Surrogate-model predictions

monoclinic tantalum diantimonide (10-1) with a cubic zirconium carbide (100) overlayer / estimated r²SCAN+rVV10 / work of separation 1.24 J/m²
F-43m BN(110) on Pnnm RuSb2(110) / estimated r²SCAN+rVV10 / work of separation 0.55 J/m²
tetragonal neodymium oxytelluride (103) with a bcc vanadium(100) overlayer / estimated r²SCAN+rVV10 (remark: this method failed a lab check: work of separation) / work of separation 1.83 J/m²
cubic boron phosphide (110) with a fcc cobalt(111) overlayer / estimated r²SCAN+rVV10 (remark: this method failed a lab check: work of separation) / work of separation 3.05 J/m²
cubic sodium chloride (100) with a tetragonal TaMoN(001) overlayer / estimated r²SCAN+rVV10 (remark: this method failed a lab check: work of separation) / work of separation 0.46 J/m²
wurtz-stannite Cu2HgSiS4(010) with a hexagonal zinc sulfide (0001)B overlayer / estimated r²SCAN+rVV10 / work of separation 0.36 J/m²
palladium(001) deposited on B-terminated rhenium diboride (0001) / estimated r²SCAN+rVV10 (remark: this method has passed no lab check, and failed one on pairs that react) / work of separation 3.44 J/m²
bcc chromium(100) with an orthorhombic zirconium monosilicide (111) overlayer / estimated r²SCAN+rVV10 / work of separation 2.53 J/m²
rock-salt lithium iodide (100) with a hexagonal dysprosium(0001) overlayer / estimated r²SCAN+rVV10 (remark: this method failed a lab check: work of separation) / work of separation 0.55 J/m²
I41md NbP(001) on I41/a CaWO4(001) / estimated r²SCAN+rVV10 (remark: this method failed a lab check: work of separation) / work of separation 1.84 J/m²
cubic strontium fluoride (110) with a cubic scandium trialuminide (110) overlayer / estimated r²SCAN+rVV10 (remark: this method failed a lab check: work of separation) / work of separation 0.96 J/m²
rhombohedral thallium antimony telluride (01-12) with an α-Mg3Sb2(10-11) overlayer / estimated r²SCAN+rVV10 / work of separation 0.54 J/m²
cubic indium phosphide (110) with a cubic yttrium antimonide (100) overlayer / estimated r²SCAN+rVV10 (remark: this method failed a lab check: work of separation) / work of separation 0.61 J/m²
P4/mmm FePt(001) on R-3c LaAlO3(01-12) / estimated r²SCAN+rVV10 (remark: this method failed a lab check: work of separation) / work of separation 1.58 J/m²
cubic indium arsenide (110) with a ZrSi2-type hafnium digermanide (021) overlayer / estimated r²SCAN+rVV10 (remark: this method failed a lab check: work of separation) / work of separation 0.88 J/m²
rhombohedral LiPb(11-20) with an orthorhombic Zr3AlN(021) overlayer / estimated r²SCAN+rVV10 / work of separation 1.87 J/m²
rhombohedral boron subphosphide (01-12) with a rhombohedral Ti5Al2C3(0001) overlayer / estimated r²SCAN+rVV10 (remark: this method failed a lab check: work of separation) / work of separation 5.32 J/m²
rhombohedral Bi2GeTe4(0001) with a tetragonal molybdenum disilicide (110) overlayer / estimated r²SCAN+rVV10 (remark: this method failed a lab check: work of separation) / work of separation 1.42 J/m²
Cmcm TiSi2(010) on R-3m B(01-12) / estimated r²SCAN+rVV10 (remark: this method failed a lab check: work of separation) / work of separation 4.19 J/m²
tetragonal hafnium dihydride (112) with an ε-Cu15Si4(100) overlayer / estimated r²SCAN+rVV10 / work of separation 2.63 J/m²
Fm-3m ScAs(100) on I4/mmm TiH2(101) / estimated r²SCAN+rVV10 / work of separation 1.36 J/m²
Pm-3m YZn(111) on P6/mmm AlB2(0001) / estimated r²SCAN+rVV10 / work of separation 3.49 J/m²
Tl(0001) on TaN-ended Ta2N(10−11) (ε-Fe2N structure) / estimated r²SCAN+rVV10 (remark: this method has passed no lab check, and failed one on pairs that react) / work of separation 1.43 J/m²
cubic zinc sulfide (111)B with a rhombohedral Sb2Te2Se(0001) overlayer / estimated r²SCAN+rVV10 / work of separation 0.36 J/m²
barium(110) deposited on sodium tantalate (120) / estimated r²SCAN+rVV10 (remark: this method failed a lab check: a work of adhesion's change between two substrates) / work of separation 1.08 J/m²
Pm-3n V3Sb(110) on Cmmm Nb5B6(010) / estimated r²SCAN+rVV10 / work of separation 5.08 J/m²
tetragonal dinickel boride (110) with a hcp osmium(10-11) overlayer / estimated r²SCAN+rVV10 / work of separation 5.06 J/m²
monoclinic dicopper tin trisulfide (010) with a tetragonal tin(110) overlayer / estimated r²SCAN+rVV10 (remark: this method failed a lab check: work of separation) / work of separation 1.04 J/m²
cubic Sc4C3(100) with a δ-Ni2Si(100) overlayer / estimated r²SCAN+rVV10 (remark: this method failed a lab check: work of separation) / work of separation 3.87 J/m²
F-43m ZnSe(100) on F-43m InP(110) / estimated r²SCAN+rVV10 / work of separation 0.61 J/m²
cubic Ta3Al2C(100) with a bcc niobium(100) overlayer / estimated r²SCAN+rVV10 / work of separation 4.89 J/m²
rhombohedral NaTlO2(10-14) with a cubic titanium carbide (100) overlayer / estimated r²SCAN+rVV10 (remark: this method failed a lab check: work of separation) / work of separation 0.75 J/m²